Estimates, from a fitted model

# ML-estimated bandgap [eV]; ML-estimated high-frequency dielectric constant; ML-estimated Hill shear modulus [gigapascals]; ML-estimated enthalpy of formation ΔH_f [eV/atom]
InSmSr₂Te₅: 1.40 7.6 17.5 -1.43
LiSb₂Si₂: 0.96 12.7 23.5 -0.15
Ag₂Se₈Si₂Sr₃: 2.42 6.1 20.8 -1.23
InSb₀.₁₁As₀.₈₉: 0.29 12.7 27.7 -0.27
As₄Lu₂S₁₆Zn₃: 2.29 5.6 17.1 -0.69
hafnium tin oxide Hf₀.₉₆Sn₀.₀₄O₂: 5.76 4.39 103 -3.83
Li₁.₇₅Na₀.₂₅GeTeO₆: 4.54 3.11 49.7 -1.84
GaAs₀.₉Pb₀.₁: 0.90 12.3 40.2 -0.36
rubidium cadmium indium oxide RbCd₄In₅O₁₂: 2.61 4.12 45.5 -1.67
iron gallium oxide Fe₀.₉Ga₁.₁O₃: 2.34 4.68 84 -1.98
Cs₂H₄HgO₂Te₂: 1.90 4.13 7.1 -0.83
Ba₃N₂SZn: 1.40 5.8 22.5 -1.08
CoZr₀.₂P₀.₈Se: 0.37 18.8 90 -0.65
zinc molybdenum oxide ZnMo₂O₇: 3.44 3.57 17.7 -1.90
rubidium zinc bromide RbZn₂Br₅: 4.73 3.03 7.0 -1.38
barium sodium chromium selenide BaNaCrSe₃: 1.19 6.2 20.3 -1.39
Sr8.007Ge2.043Bi7.949Se18S6: 0.82 11.5 21.1 -1.09
CF₅N₂OPS₂: 4.34 2.49 4.88 -1.10
CsGeNaO₃: 4.65 2.79 23.9 -2.06
Ti(SO3)2: 3.15 3.67 18.3 -1.90
H0.46V0.9Ga0.1O2: 0.85 5.6 58 -2.24
CuGeNd₃Se₇: 1.87 7.6 29.3 -1.51
KCuPS3: 2.59 4.76 13.5 -0.75
AsRuSe: 0.99 18.1 98 -0.49